compound; space group; functional; interband contribution to ε_2 at 3 eV
monoclinic SnRhLa2Ge; C2/m; ML-r²SCAN; 12.8
orthorhombic ordered Hf0.5Zr0.5Os; Amm2; ML-r²SCAN; 19.3
orthorhombic Al2AuCd5; Pbam; ML-r²SCAN; 8.4
tetragonal Ir2AuRe; P4/mmm; ML-r²SCAN; 22.5
La2Pd4SbS3; P-4m2; ML-r²SCAN; 9.1
tetragonal AlPd2TiCr; I-4m2; ML-r²SCAN; 16.6
orthorhombic TiGePd2; Cmcm; ML-r²SCAN; 16.6
monoclinic TaDy8Se7; Cm; ML-r2SCAN+rVV10; 5.30
orthorhombic In2PdTh; Cmcm; ML-r²SCAN; 12.4
cubic W2ReAlNb2Ti2; P-43m; ML-r²SCAN; 20.5
Ba7Pt3; P63mc; ML-r²SCAN; 4.61
monoclinic Pd7Cu4Sr3; C2/m; ML-r²SCAN; 10.9
Al19Ga10NiRu6; Immm; ML-r²SCAN; 24.4
tetragonal V24Ga3Si18Ni2; P4/m; ML-r²SCAN; 14.5
tetragonal Zn3Au4Ba2Sb; P-4m2; ML-r²SCAN; 6.71
Hf9MgTa3Ti8Mo; Cm; ML-r²SCAN; 15.9